Estimates for ideal, clean interfaces

compound, functional, remark, work of separation [J/m²]
NiSb(10-10) on hexagonal NbN(10-10), surrogate r2SCAN+rVV10, -, 0.68
Pm-3m Pd3Sn(100) on Pnnm PtGe2(110), surrogate r2SCAN+rVV10, -, 3.21
Pm-3n Mo3Ge(100) on I-42m Zr3GeO8(001), surrogate r2SCAN+rVV10, this method failed a lab check: work of separation, 2.43
F-43m AlSb(111)A on P-3m1 MgBe2N2(0001), surrogate r2SCAN+rVV10, -, 0.57
TiSi2(010) (Fddd) on LaCu2(0001), surrogate r2SCAN+rVV10, -, 2.92
Fm-3m Pt(110) on Aea2 Si2CN4(100), surrogate r2SCAN+rVV10, this method failed a lab check: work of separation, 1.81
Pd3Sn(111) on PbBrF(001), surrogate r2SCAN+rVV10, this method failed a lab check: work of separation, 0.47
Fd-3m HfW2(100) on Pnma Ir3Si4(100), surrogate r2SCAN+rVV10, -, 4.58
Ir(110) on cubic ZnS(100), surrogate r2SCAN+rVV10, this method failed a lab check: work of separation, 2.3
Co2AlSi2(01-11) on K3As(0001), surrogate r2SCAN+rVV10, this method failed a lab check: work of separation, 0.75
TiSi2(010) (Fddd) on rhombohedral Ga2O3(0001), surrogate r2SCAN+rVV10, this method failed a lab check: work of separation, 1.7
Bi(0001) on Ti-ended Ti5Si3(10−11) (Mn5Si3 structure), surrogate r2SCAN+rVV10, "this method has passed no lab check, and failed one on pairs that react", 1.65